Surrogate-model predictions

wurtzite GaN, F_N-Cr_i complex by ML-predicted HSE06 (remark: shallow levels aren't counted) => +5/+4 level relative to the VBM 0.01 eV
monoclinic HfO2, interstitial Be atom and a single S atom replacing O side by side by ML-HSE06 (remark: shallow levels aren't counted) => ε(+4/+2) referenced to the valence band edge 1.56 eV
4H-SiC, nearest-neighbour pair of the Sn_Si substitutional defect and the Al-on-Si substitution by ML-estimated HSE06 (remark: shallow levels aren't counted) => 0/-1 charge-state transition energy above the VBM 0.23 eV
Si-I, F_i defect next to the Co interstitial by ML-estimated HSE06 (remark: shallow levels aren't counted) => +2/0 level relative to the VBM 0.26 eV